Surrogate-model predictions

We ran estimated r²SCAN+rVV10 on P6/mmm LaCu2(10-11) on F-43m AlP(100) (remark: this method failed a lab check: work of separation) and found that its work of separation is 2.06 J/m².
When NiAl (110) (Pm3̄m)/SrCaGe (001) (Pnma) is calculated with estimated r²SCAN+rVV10 (remark: this method failed a lab check: work of separation), the work of separation is 1.46 J/m².